Approximate values: calculated results with some random noise added.

The electron barrier from the lower sheet into the upper for a PtSSe/MoSTe heterobilayer, according to approximate r²SCAN+rVV10 with HSE06 band edges, is about -0.7 eV.
Using approximate r²SCAN+rVV10 with HSE06 band edges, we find that the electron barrier from the lower sheet into the upper for a BiI3/GeSe heterobilayer is about -1.75 eV.
For a PdSe2/MoSe2 heterobilayer, the electron barrier from the lower sheet into the upper expected from approximate r²SCAN+rVV10 with HSE06 band edges is about -0.1 eV.
System: a HfNI/Mo0.5W0.5Se2 heterobilayer; functional: approximate r²SCAN+rVV10 with HSE06 band edges; electron barrier from the lower sheet into the upper: -0.26 eV.
For reference, the approximate r²SCAN+rVV10 with HSE06 band edges electron barrier from the lower sheet into the upper for a GaS/Mo0.25W0.75Se2 heterobilayer is about 0.4 eV.
For a WSSe/WSe2 heterobilayer, we find the approximate r²SCAN+rVV10 with HSE06 band edges electron barrier from the lower sheet into the upper to be about 0.1 eV.
For the electron barrier from the lower sheet into the upper for a Cu2WS4/GaGeTe heterobilayer, the approximate r²SCAN+rVV10 with HSE06 band edges value is -0.09 eV.
The predicted electron barrier from the lower sheet into the upper for a SnO/BiBrTe heterobilayer, using approximate r²SCAN+rVV10 with HSE06 band edges, is about 2.15 eV.
If you need the electron barrier from the lower sheet into the upper for a Mo0.5W0.5Te2/PtTeSe heterobilayer, approximate r²SCAN+rVV10 with HSE06 band edges gives about 0.4 eV.
The entry for a LaOBr/SiH heterobilayer records the approximate r²SCAN+rVV10 with HSE06 band edges electron barrier from the lower sheet into the upper as about -0.2 eV.
For a HfSeS/MoSSe heterobilayer, the electron barrier from the lower sheet into the upper expected from approximate r²SCAN+rVV10 with HSE06 band edges is about -1.0 eV.
The approximate r²SCAN+rVV10 with HSE06 band edges number for the electron barrier from the lower sheet into the upper of a GeI2/HfS3 heterobilayer is about 0.93 eV.
